Estimates, from a fitted model

# ML-estimated direct gap [electronvolts]
monoclinic Er0.37Al1.63S3 (C2/m, No. 12), 3.3
Ge0.44Sn0.56Se, 1.0
Ba2ErBr7, 5.5
Sn0.019Ge0.931Se, 1.1
rhombohedral Al0.68Cr1.32O3 (R-3c, No. 167), 3.8
Li3Ta0.95Nb0.05O4, 5.0
Li6Ge9As14, 1.2
K6RuBi2, 0.78
Cs2Zn3Te4, 2.4
Ti5S8, 0.47
La1.02Bi0.98S3, 1.3
Si3H18C7Se, 5.0
CuAlGeS3.2O0.8, 2.9
Nb0.88Ti0.12O2, 0.77
Ba0.66Ca0.34TiO3, 3.7
SrCaTi5Cu3O15, 2.3
Cd3Te2Cl2, 3.0
Mo0.99Re0.01Se2 (P63/mmc), 1.4
NbAg3Se4, 2.4
Rb2AgBiBr2.19I3.81, 2.2
Sn0.9In0.1S, 1.3
Hf3SbN3Cl8, 3.6
CuF, 2.2
SnS0.18Se0.82, 1.0